Estimated by a model fitted to DFT

With estimated r²SCAN+rVV10, we obtain for a film of cubic Co2MnGa (111) on trigonal MgO2H2 (0001) (remark: this method failed a lab check: work of separation) a work of separation (WoS) of 0.6 J m⁻².
Calculations on Ag (001) on ZnO (11−20) (wurtzite type) with estimated r²SCAN+rVV10 (remark: this method failed a lab check: a work of adhesion's change between two substrates) yield an interfacial cleavage energy of 1 J m⁻².
Calculations on a film of cubic Nb3Sn (110) on rhombohedral B6As (10-11) with estimated r²SCAN+rVV10 (remark: this method failed a lab check: work of separation) yield a work of separation (WoS) of 5.2 J m⁻².
Calculations on a film of β′-NbRu (101) on cubic DyH2 (111) with estimated r²SCAN+rVV10 yield a work of separation (WoS) of 2.7 J m⁻².